ML estimates for materials that may not exist.

| crystal | space group | theory | predicted band gap [eV] |
|---|---|---|---|
| CoGeSe | #14 | ML-r2SCAN+rVV10 | 0.33 |